Estimated by a model fitted to DFT

Calculations on cubic AlAs(110) on an orthorhombic Sb2S3(100) substrate with ML-r2SCAN+rVV10 yield a work of interfacial separation of 0.45 J/m².
Calculations on cubic LuS(100) on an antifluorite Na2Te(111) substrate with ML-r2SCAN+rVV10 (remark: this method failed a lab check: work of separation) yield a work of interfacial separation of 0.28 J/m².
Calculations on Fd-3m HfMo2(110) on P-6m2 MoP(10-11) with ML-r2SCAN+rVV10 yield a work of interfacial separation of 4.66 J/m².
Calculations on Fm-3m Cu(100) on I4/mcm Zr2Ni(211) with ML-r2SCAN+rVV10 yield a work of interfacial separation of 3.58 J/m².
Calculations on hexagonal Al5C3N(0001) on a cubic Ge(111) substrate with ML-r2SCAN+rVV10 yield a work of interfacial separation of 0.93 J/m².
With ML-r2SCAN+rVV10, we obtain for body-centered cubic Li(100) on a hexagonal Nb3S4(10-10) substrate a work of interfacial separation of 1.62 J/m².
Calculations on TiSi2(010) [Cmcm] on a rhombohedral Fe2O3(0001) substrate with ML-r2SCAN+rVV10 (remark: this method failed a lab check: work of separation) yield a work of interfacial separation of 2.48 J/m².
Calculations on CuAu-type NbIr(101) on a face-centered cubic Al(111) substrate with ML-r2SCAN+rVV10 yield a work of interfacial separation of 4.29 J/m².
With ML-r2SCAN+rVV10, we obtain for La(111) on ZrC(001) (rock salt structure) (remark: this method has passed no lab check, and failed one on pairs that react) a work of separation (WoS) of 2.16 J/m².
Calculations on P4/mmm FePt(100) on Cmcm La3TaO7(001) with ML-r2SCAN+rVV10 (remark: this method failed a lab check: work of separation) yield a work of interfacial separation of 2.12 J/m².
Calculations on tetragonal RbAlF4(001) on a cubic Li2Se(111) substrate with ML-r2SCAN+rVV10 yield a work of interfacial separation of 0.18 J/m².
With ML-r2SCAN+rVV10, we obtain for rhombohedral PdCoO2(01-15) on a rhombohedral Ni3S2(10-11) substrate a work of interfacial separation of 1.96 J/m².
With ML-r2SCAN+rVV10, we obtain for orthorhombic Sr2Nb2O7(010) on a cubic Ge(100) substrate a work of interfacial separation of 0.41 J/m².
With ML-r2SCAN+rVV10, we obtain for tetragonal GeO2(110) on an orthorhombic KO(110) substrate a work of interfacial separation of 1.33 J/m².
Calculations on monoclinic NdPO4(010) on a cubic BaS(100) substrate with ML-r2SCAN+rVV10 yield a work of interfacial separation of 0.46 J/m².
Calculations on Fm-3m Rh(100) on R-3m Ca2PI(10-14) with ML-r2SCAN+rVV10 (remark: this method failed a lab check: work of separation) yield a work of interfacial separation of 2.07 J/m².